Estimated by a model fitted to DFT

cubic Nb(110) with a cubic LaRh2(100) overlayer was studied in ML-predicted r²SCAN+rVV10, where its work of separation equals 3.86 J/m2. Within ML-predicted r²SCAN+rVV10, the Mo2N(101)–Y(0001) interface (remark: this method has passed no lab check, and failed one on pairs that react) is found to have a work of separation of 3.96 J/m2. Within ML-predicted r²SCAN+rVV10, I-42d CuInS2(110) on P31c Si3N4(10-10) is found to have a work of separation of 1.77 J/m2. tetragonal Ba2ZrS4(001) with a tetragonal MoSi2(001) overlayer was studied in ML-predicted r²SCAN+rVV10 (remark: this method failed a lab check: work of separation), where its work of separation equals 0.94 J/m2. Ni(111) on WB(110) (α-MoB structure) was studied in ML-predicted r²SCAN+rVV10 (remark: this method has passed no lab check, and failed one on pairs that react), where its work of separation equals 4.32 J/m2. Within ML-predicted r²SCAN+rVV10, the Al2SiO5(001)–TiAl(101) interface (remark: this method failed a lab check: a work of adhesion's change between two substrates) is found to have a work of separation of 1.26 J/m2. trigonal Ti6O(0001) with a cubic Pd(100) overlayer was studied in ML-predicted r²SCAN+rVV10, where its work of separation equals 5.7 J/m2. cubic HoRh(110) with a tetragonal MoO2(001) overlayer was studied in ML-predicted r²SCAN+rVV10, where its work of separation equals 2.94 J/m2. orthorhombic Cr3C(010) with a rhombohedral Sb(0001) overlayer was studied in ML-predicted r²SCAN+rVV10, where its work of separation equals 2.96 J/m2. cubic TmAu(100) with a cubic MgAu(100) overlayer was studied in ML-predicted r²SCAN+rVV10, where its work of separation equals 2.78 J/m2. tetragonal LiOH(001) with a cubic ScS(100) overlayer was studied in ML-predicted r²SCAN+rVV10 (remark: this method failed a lab check: work of separation), where its work of separation equals 0.26 J/m2. Mg(0001) on InTaO4(−111) (wolframite structure) was studied in ML-predicted r²SCAN+rVV10 (remark: this method failed a lab check: a work of adhesion's change between two substrates), where its work of separation equals 1.73 J/m2.